Surrogate-model predictions

fcc Au(110) on monoclinic Al2O3(100) by ML-r2SCAN+rVV10 (remark: this method failed a lab check: work of separation) -> work of separation 0.6 J/m²
D022 NbGa3(112) on hexagonal ZnO(11-20) by ML-r2SCAN+rVV10 (remark: this method failed a lab check: work of separation) -> work of separation 1.94 J/m²
cubic CuI(110) on tetragonal AgLaOS(001) by ML-r2SCAN+rVV10 -> work of separation 0.72 J/m²
cubic Cu3NbSe4(100) on rhombohedral LiCoO2(10-14) by ML-r2SCAN+rVV10 -> work of separation 0.85 J/m²